Calculated results with some random noise added

1. monoclinic HfO2 (P21/c), C on O's site next to interstitial H: approximate HSE06 pairing energy (isolated defects minus complex) for neutral defects 4.32 eV
2. 4H-silicon carbide (P6$_{3}$mc, no. 186), Al atom occupying a Si lattice site complexed with a F interstitial defect: approximate HSE06 pairing energy (isolated defects minus complex) for neutral defects 3.16 eV
3. wurtzite aluminum nitride (P6$_{3}$mc, no. 186), O atom occupying a N lattice site complexed with a Zr atom occupying an Al lattice site: approximate HSE06 pairing energy (isolated defects minus complex) for O$_\text{N}^{•}$ + Zr$_\text{Al}$′ ⇌ (O$_\text{N}$-Zr$_\text{Al}$)$^{×}$ 1.01 eV
4. m-zirconium dioxide, Al atom occupying a Zr lattice site complexed with a Ta atom occupying a Zr lattice site: approximate HSE06 pairing energy (isolated defects minus complex) for Al$_\text{Zr}^{×}$ + Ta$_\text{Zr}^{•}$ ⇌ (Al$_\text{Zr}$-Ta$_\text{Zr}$)$^{•}$ 0.46 eV
5. B3 aluminum arsenide, Be atom occupying an Al lattice site complexed with a H interstitial defect: approximate HSE06 pairing energy (isolated defects minus complex) for Be$_\text{Al}$′ + H$_\text{i}^{•}$ ⇌ (Be$_\text{Al}$-H$_\text{i}$)$^{×}$ 1.36 eV
6. cubic yttria, N atom occupying an O lattice site complexed with a missing Y atom: approximate HSE06 pairing energy (isolated defects minus complex) for N$_\text{O}^{••}$ + v$_\text{Y}^{×}$ ⇌ (N$_\text{O}$-v$_\text{Y}$)$^{••}$ 5.24 eV
7. θ-aluminum oxide (C2/m, no. 12), F atom occupying an O lattice site complexed with a Hf atom occupying an Al lattice site: approximate HSE06 pairing energy (isolated defects minus complex) for F$_\text{O}^{•}$ + Hf$_\text{Al}^{•}$ ⇌ (F$_\text{O}$-Hf$_\text{Al}$)$^{••}$ -1.09 eV
8. β-gallium(III) oxide (C2/m, no. 12), Hf atom occupying a Ga lattice site complexed with a Mg atom occupying a Ga lattice site: approximate HSE06 pairing energy (isolated defects minus complex) for Fermi level at the host's own trapped hole's level 0.05 eV